# Surrogate-model predictions for possibly hypothetical materials

- strontium palladium copper antimonide Sr2Pd3CuSb4 [No. 115]: ML-DFT (r2SCAN) interband ε2 (1.25 eV) 18.7
- La3AgGa [Cmcm]: ML-DFT (r2SCAN) interband ε2 (1.25 eV) 34.5
- Y2Ta3Co4 [P21/c]: ML-DFT (r2SCAN) interband ε2 (1.25 eV) 34.5
- Hf-Al-Co-Rh compound Hf3Al3CoRh [No. 36]: ML-DFT (r2SCAN) interband ε2 (1.25 eV) 30.4
- Zr-Rh-Ru-Cu compound ZrRhRuCu [No. 191]: ML-DFT (r2SCAN) interband ε2 (1.25 eV) 32.4
- copper antimonide Cu3Sb2 [No. 147]: ML-r²SCAN+rVV10 interband ε2 (1.25 eV) 34.8
- Nb-Mo-Ga compound Nb6Mo5Ga [No. 71]: ML-DFT (r2SCAN) interband ε2 (1.25 eV) 51.0
- Ta-Ru-Pt compound Ta6RuPt [No. 200]: ML-DFT (r2SCAN) interband ε2 (1.25 eV) 45.3
- zirconium titanium niobium antimonide Zr4Ti2Nb3Sb [No. 212]: ML-DFT (r2SCAN) interband ε2 (1.25 eV) 41.5
- Ti-Co-Rh-Zn compound TiCoRhZn [No. 99]: ML-DFT (r2SCAN) interband ε2 (1.25 eV) 30.9
- BaSrCr3Cu3Au2 [No. 11]: ML-DFT (r2SCAN) interband ε2 (1.25 eV) 23.7
- TaSn8Ga2 [C2/m]: ML-DFT (r2SCAN) interband ε2 (1.25 eV) 54.6